# Estimates from a network trained on simulations for real and hypothetical materials

Crystal & Theory & Remark & Mass per unit volume [g/cm³] \\
\hline
amorphous Zr57Sn33Ge10 oxide & ML-r2SCAN+rVV10 & a learned potential made the glass & 5.72 \\
Nb0.57Zr0.36Bi0.07O2.25 glass & ML-r2SCAN+rVV10 & a learned potential made the glass & 5.10 \\
Zn0.83Hf0.17O1.17 glass & ML-r2SCAN+rVV10 & a learned potential made the glass & 6.46 \\
amorphous Zn63W20Sr12Si5 oxide & ML-r2SCAN+rVV10 & a learned potential made the glass & 5.73 \\
amorphous Ti55Ge29Al16 oxide & ML-r2SCAN+rVV10 & a learned potential made the glass & 3.88 \\
amorphous Fe oxynitride with 42% N & ML-r2SCAN+rVV10 & a learned potential made the glass & 5.35 \\
W0.67Nb0.29Sc0.04O2.795 glass & ML-r2SCAN+rVV10 & a learned potential made the glass & 4.87 \\
non-crystalline Hf0.6Li0.4 & ML-r2SCAN & a learned potential made the glass & 9.50 \\
Ge28In6Te66 glass & ML-r2SCAN+rVV10 & a learned potential made the glass & 5.50 \\
Zr0.85Lu0.15OxNy glass (N/(N+O) = 0.5) & ML-r2SCAN+rVV10 & a learned potential made the glass & 6.16 \\
amorphous Y41Fe39Ta20 oxide & ML-r2SCAN+rVV10 & a learned potential made the glass & 6.05 \\
Ga0.43Zn0.33Sn0.24O1.455 glass & ML-r2SCAN+rVV10 & a learned potential made the glass & 5.77 \\
Sb0.3Te0.7 glass & ML-r2SCAN+rVV10 & a learned potential made the glass & 5.89 \\
Y0.39Hf0.3Al0.16Zr0.15OxNy glass (N/(N+O) = 0.91) & ML-r2SCAN+rVV10 & a learned potential made the glass & 6.48 \\
non-crystalline Ni51Zr49 & ML-r2SCAN & a learned potential made the glass & 7.51 \\
Zn0.37Si0.37Ga0.26O1.5 glass & ML-r2SCAN+rVV10 & a learned potential made the glass & 3.98 \\
Ge24Se20Te56 glass & ML-r2SCAN+rVV10 & a learned potential made the glass & 5.10 \\
Si0.89Hf0.11O2 glass & ML-r2SCAN+rVV10 & a learned potential made the glass & 2.83 \\
amorphous Si17Se29Sb35Te19 & ML-r2SCAN+rVV10 & a learned potential made the glass & 4.82 \\
Sn0.74In0.13Al0.13O1.87 glass & ML-r2SCAN+rVV10 & a learned potential made the glass & 6.32 \\
La66S20Sn14 glass & ML-r2SCAN+rVV10 & a learned potential made the glass & 6.05 \\
amorphous Hf51Co49 oxynitride with 17% N & ML-r2SCAN+rVV10 & a learned potential made the glass & 8.21 \\
As10Sb65Te25 glass & ML-r2SCAN+rVV10 & a learned potential made the glass & 6.01 \\
Ti0.76Si0.15Ta0.09O2.045 glass & ML-r2SCAN+rVV10 & a learned potential made the glass & 4.08 \\